formula  symmetry  method  result
Ti$_{3}$CuGa$_{2}$  Cmmm  ML-r²SCAN  σ$_{abs}$/V for a small spherical nanoparticle in water at λ = 400–700 nm 15 μm²/μm³
Nb$_{2}$Sb$_{2}$Au$_{7}$  Imm2  ML-r2SCAN+rVV10  modulus of elasticity in tension 88 GPa
Pt$_{3}$Ag$_{4}$  Cm  ML-r²SCAN  width of the hyperbolic region 0.00 eV
SnInHfO$_{3}$  Cmcm  ML-r²SCAN  vibrational free energy at 100 K 44 meV/atom
Cu2MgNb2O8  P21/c  ML-r2SCAN shifted to the HSE06 gap  direct absorption onset at α = 1 μm⁻¹ 3.8 eV
SrPd$_{2}$CdSb  P4/nmm  ML-r²SCAN  cohesive energy with SOC 3.4 eV atom⁻¹
La2FeSiZn4  Amm2  ML-r²SCAN  product of resistivity and electron mean free path along the most favourable axis 27 ×10⁻¹⁶ Ω m²
Ca$_{3}$Fe$_{4}$Co$_{2}$NiSn$_{12}$  P-6  ML-r²SCAN  modulus of elasticity in tension 99 GPa
Li$_{2}$UO$_{3}$  Cmmm  ML-r2SCAN+U  hole mass parallel to the c-axis 7 mₑ
Cs2Ca2O3  P21/c  ML-r2SCAN shifted to the HSE06 gap  zero-frequency electronic birefringence Δn(0) 0.020
CuZn$_{4}$  C2/m  ML-r²SCAN  unscreened Drude plasma frequency ħω_p 8.7 eV
BaZrInAs$_{3}$  P-3m1  ML-r²SCAN  Fermi-surface rms average of v$_{F}$ 3.7 ×10⁵ m/s
ScGaO$_{2}$  R-3m  ML-r²SCAN  absorptive part of the interband relative permittivity at 3 eV 5.1
FeSbWO$_{6}$  P4$_{2}$nm  ML-r2SCAN+U and HSE06  index of refraction 2.4
SrTa$_{2}$Si$_{4}$O$_{14}$  P-3c1  ML-r2SCAN shifted to the HSE06 gap  zero-frequency electronic birefringence Δn(0) 0.025
GaTiO(PO$_{4}$)  Pnna  ML-r2SCAN shifted to the HSE06 gap  direct absorption onset at α = 10 μm⁻¹ 3.8 eV